Predictions of a model fitted to DFT for known or invented materials:

Calculations on an In0.375Al0.1875Ga0.4375Sb/In0.375Al0.5Ga0.125As0.5Sb0.5 heterostructure grown on InAs0.4375Sb0.5625(001) with ML-HSE06 + SOC (remark: this method failed a lab check) yield an E_c(second layer) - E_c(first layer) of -0.09 eV.
With ML-HSE06 + SOC, we obtain for an Al0.875Ga0.125As/In0.625Al0.3125Ga0.0625P heterostructure grown on GaAs(001) (remark: this method failed a lab check) an E_c(second layer) - E_c(first layer) of 0.09 eV.
With ML-r2SCAN+rVV10 with HSE06 band edges, we obtain for Fm-3m SrS(100) on Pna21 BiInO3(110) an E_v(film) - E_v(substrate) of 0.69 eV.
Calculations on Sr4InAs2N2 (space group P3m1) with ML-r2SCAN+rVV10 yield an estimated band gap of 0.00 eV.